Estimated by a model fitted to DFT

Formula & Theory & Remark & Work of separation [J/m²] \\
\hline
R$\bar{3}$c TeO$_{3}$ (0001)/P4/nmm LiOH (001) & ML-predicted r2SCAN+rVV10 & - & 0.48 \\
P213 PdGa(100) on I-4 Cu2ZnSnS4(001) & ML-predicted r2SCAN+rVV10 & this method failed a lab check: work of separation & 1.15 \\